Estimates, from a fitted model

For each compound: ML-estimated volume per atom [Å³]; ML-estimated highest zone-centre phonon frequency [cm⁻¹]
B4H6S4Tc: 13.12 2899
BrCuO2: 16.59 715
Cl3GeH7In2N2: 15.51 2298
K2O6Sb3: 18.97 685
LiNbO4Rb2: 18.13 883
monoclinic Fe2H2O6S (C2/c): 10.31 2492
EuMnO6P: 11.67 990
HoMgO3: 11.44 648